Estimates, from a fitted model

# ML-estimated bandgap [eV]; ML-estimated Debye temperature Θ_D [K]; ML-estimated shear modulus [GPa]; ML-estimated thermal conductivity κ [W/(m K)]
SrSn2S5: 2.09 244 21.3 1.1
Nd4W4O11: 0.35 402 76 3.6
NaAlS2: 4.34 315 15.2 3.2
Rb3La2Br9: 5.14 144 7.6 0.59
CsTb2CuS4: 1.96 255 29.8 1.2
MnFeSb4O12: 1.88 496 77 7.4
ErBrPbO2: 3.50 203 25.5 1.4
CsSc5Cd4Te12: 0.96 167 16.4 0.80
LaSnAgS4: 1.94 244 24.2 0.79
GeIn2Se3: 1.27 187 16.8 1.1
Na5La4Si4O16F: 6.42 467 44.9 1.7
indium trichloride: 5.10 166 7.8 1.7
Cu2AgAs2O7: 2.31 320 28.0 2.1
MgNb3(YO3)4: 1.45 509 77 2.4
Gd2SnNiO6: 3.64 427 77 3.1
In0.6Ga0.4N: 1.61 459 75 31